Estimates, from a fitted model

For each compound: ML-estimated enthalpy of formation [eV/atom]; ML-estimated atomic volume [Å³ per atom]
PuCo4Cd: -0.12, 14.6
SrTh2: 0.02, 38
U2GeH4O10: -2.24, 12.8
C2/m Hf2ThO6: -3.95, 13.0
Rb2NaPuCl6: -2.34, 31
Pu2GeSe5: -1.36, 25
monoclinic Pa6As5 (C2/m, no. 12): -1.12, 23
Pu2P3Ru3: -1.00, 16.5
Cs2PuRbCl6: -2.37, 37
Sr3Li3UAs4P: -1.10, 23
U3Sn22: -0.20, 26
TiU2H4O10: -2.47, 12.4
Am3Sb2S2Br11: -1.45, 31
ThSn: -0.70, 30
cubic CsPaO3 (Pm-3m, no. 221): -3.38, 17.5
ThTlSiGeSe3: -0.94, 27